Estimates, from a fitted model

Columns: ML-estimated fundamental band gap [electron-volts]; ML-estimated volume modulus [GPa]
K<sub>2</sub>LiAg<sub>2.4</sub>Cs<sub>0.6</sub>C<sub>6</sub>N<sub>6</sub>: 3.82 19.1
Cu<sub>2</sub>CdSn<sub>0.19</sub>Si<sub>0.81</sub>S<sub>4</sub>: 2.31 82
Eu3InAs3: 0.53 48.4
AgBTe2 (R-3m): 1.95 48.4
K<sub>2</sub>NiSe<sub>2</sub>: 1.37 24.7
Ca<sub>5</sub>Fe<sub>3</sub>O<sub>9</sub>F: 2.35 136
Li2MgS2O8: 8.20 50.0
La2N3BrO: 2.81 62
KNa<sub>3</sub>CuCl<sub>6</sub>: 2.58 20.3
Sn<sub>0.95</sub>Hf<sub>0.05</sub>Te<sub>2</sub> (P-3m1, no. 164): 0.40 30.1
Sc<sub>2</sub>Se<sub>3</sub>: 1.52 56
K<sub>2</sub>Hg<sub>3</sub>S<sub>4</sub>: 2.53 26.3
Zn<sub>0.4</sub>As<sub>0.6</sub> (P6<sub>3</sub>/mmc, no. 194): 0.99 64
KAs3F10: 5.95 14.3
Pb<sub>0.94</sub>Ba<sub>0.06</sub>Se (Fm-3m, no. 225): 0.30 51
YCuSO: 2.99 99
Mn<sub>3</sub>Sn<sub>2</sub>HO<sub>6</sub>: 2.38 71
Al2FeS4: 1.93 59
Lu0.77Tm0.23VO4: 3.67 142
Gd<sub>3</sub>InGe<sub>0.2</sub>Zr<sub>0.3</sub>S<sub>7</sub>: 2.22 71
LiVN2: 1.82 87
PtF<sub>2</sub>: 2.64 106
Cd<sub>3</sub>As<sub>1.3</sub>P<sub>0.7</sub>: 0.19 58
LaRbTeS: 3.00 33.1